Approximate values from a learned model for possibly hypothetical materials

When cubic URa2O6 in Fm-3m, no. 225 is calculated with ML-r²SCAN, the CBM effective mass is 25.0 m_0.